Machine-learning estimates, not calculations

With ML-estimated r2SCAN+rVV10, we obtain for a cubic GaAs(110)/rhombohedral ZnSnF6(01-12) stack a work of separation of 0.55 J/m².
With ML-estimated r2SCAN+rVV10, we obtain for a monoclinic Co2Al9(101)/monoclinic MoTe2(001) stack a work of separation of 1.22 J/m².
Calculations on I-42d AgGaTe2(101) on R-3m Ca2PI(0001) with ML-estimated r2SCAN+rVV10 yield a work of separation of 0.2 J/m².
Calculations on a tetragonal W2B(211)/orthorhombic HfSi2(001) stack with ML-estimated r2SCAN+rVV10 yield a work of separation of 4.2 J/m².
Calculations on an orthorhombic Ru5Si3(100)/face-centered cubic Pd(100) stack with ML-estimated r2SCAN+rVV10 yield a work of separation of 4.19 J/m².
With ML-estimated r2SCAN+rVV10, we obtain for an orthorhombic Nb2C(100)/orthorhombic Cu2ZnSiS4(010) stack (remark: this method failed a lab check: work of separation) a work of separation of 2.1 J/m².
Calculations on a body-centered cubic Nb(110)/orthorhombic LaLuO3(001) stack with ML-estimated r2SCAN+rVV10 (remark: this method failed a lab check: work of separation) yield a work of separation of 2.12 J/m².
With ML-estimated r2SCAN+rVV10, we obtain for a trigonal Ti2O(10-10)/hexagonal V2AlC(0001) stack a work of separation of 5.32 J/m².
With ML-estimated r2SCAN+rVV10, we obtain for a tetragonal Co2B(101)/hexagonal WC(11-20) stack a work of separation of 4.4 J/m².
Calculations on a tetragonal Zr9S2(001)/tetragonal MoO2(001) stack with ML-estimated r2SCAN+rVV10 yield a work of separation of 4.02 J/m².
With ML-estimated r2SCAN+rVV10, we obtain for Fm-3m Ag(100) on I4/mmm Mn2Au(001) a work of separation of 2.22 J/m².
With ML-estimated r2SCAN+rVV10, we obtain for Pm-3m NdZn(110) on P-3m1 Ba3MgNb2O9(11-20) (remark: this method failed a lab check: work of separation) a work of separation of 1.37 J/m².
Calculations on a cubic TiC(100)/B1 LiH(100) stack with ML-estimated r2SCAN+rVV10 (remark: this method failed a lab check: work of separation) yield a work of separation of 0.84 J/m².
With ML-estimated r2SCAN+rVV10, we obtain for a cubic AlP(100)/tetragonal Ba2HfS4(001) stack a work of separation of 0.79 J/m².
Calculations on a hexagonal MoC(10-10)/lorándite TlAsS2(001) stack with ML-estimated r2SCAN+rVV10 (remark: this method failed a lab check: work of separation) yield a work of separation of 0.68 J/m².
Calculations on an inverse perovskite Ti3AlN(110)/orthorhombic LaInO3(110) stack with ML-estimated r2SCAN+rVV10 (remark: this method failed a lab check: work of separation) yield a work of separation of 3.4 J/m².
Calculations on an antifluorite K2S(111)/rhombohedral InF3(01-12) stack with ML-estimated r2SCAN+rVV10 yield a work of separation of 0.44 J/m².
With ML-estimated r2SCAN+rVV10, we obtain for a cubic TiN(100)/L-Mg2NF(001) stack (remark: this method failed a lab check: work of separation) a work of separation of 2.26 J/m².
With ML-estimated r2SCAN+rVV10, we obtain for a cubic Cu3Au(111)/tetragonal CuGaS2(103) stack (remark: this method failed a lab check: work of separation) a work of separation of 1.6 J/m².
With ML-estimated r2SCAN+rVV10, we obtain for Pm-3m PdCu3(100) on Pa-3 CuS2(100) a work of separation of 1.93 J/m².
With ML-estimated r2SCAN+rVV10, we obtain for a rhombohedral AgScO2(0001)/trigonal SiO2(10-10) stack a work of separation of 1.54 J/m².
With ML-estimated r2SCAN+rVV10, we obtain for P4/mmm FePd(001) on F-43m CuBr(111)A (remark: this method failed a lab check: work of separation) a work of separation of 1.45 J/m².
Calculations on an orthorhombic PdSi(101)/orthorhombic IrGe(101) stack with ML-estimated r2SCAN+rVV10 yield a work of separation of 3.58 J/m².
Calculations on Pm-3m NbO(100) on Fm-3m CsF(100) with ML-estimated r2SCAN+rVV10 (remark: this method failed a lab check: work of separation) yield a work of separation of 1.49 J/m².
With ML-estimated r2SCAN+rVV10, we obtain for an orthorhombic BaPd(111)/cubic RbF(100) stack (remark: this method failed a lab check: work of separation) a work of separation of 0.41 J/m².
With ML-estimated r2SCAN+rVV10, we obtain for Pm-3m ScRh3(111) on Pm-3m LaZn(111) a work of separation of 3.37 J/m².
Calculations on Im-3m W(110) on P63/mmc ScTe(10-11) with ML-estimated r2SCAN+rVV10 yield a work of separation of 2.81 J/m².
Calculations on P-4m2 Ga2AsP(100) [zincblende (110)] on P41212 SiO2(100) with ML-estimated r2SCAN+rVV10 yield a work of separation of 1.63 J/m².
Calculations on a hexagonal WSe2(0001)/cubic GeTe(111) stack with ML-estimated r2SCAN+rVV10 yield a work of separation of 0.29 J/m².
With ML-estimated r2SCAN+rVV10, we obtain for a B1 LiF(100)/stannite-type Ag2ZnSnS4(001) stack a work of separation of 0.31 J/m².
With ML-estimated r2SCAN+rVV10, we obtain for a full-Heusler Co2MnAl(100)/B2 SmRh(100) stack a work of separation of 4.28 J/m².
Calculations on P4/mmm CuAu(001) on P-3m1 PdTe2(0001) with ML-estimated r2SCAN+rVV10 yield a work of separation of 2 J/m².